ML MoSi2N4/TaS2 interface by ML-r2SCAN+rVV10 => work of adhesion W_adh for rigid separation 0.32 J/m^2
Sr2CuAl (R3m, no. 160), (10-14) surface plane by ML-r2SCAN+rVV10 => workfunction 2.83 eV
a-S0.84As0.11Te0.05 by ML-r2SCAN+D3 (remark: a learned potential made the glass) => predicted gap without tail states 2.07 eV
cubic Pd(111) grown on cubic Cu3VSe4(100) by ML-r2SCAN+rVV10 (remark: this method failed a lab check) => work of separation (WoS) 1.51 J/m^2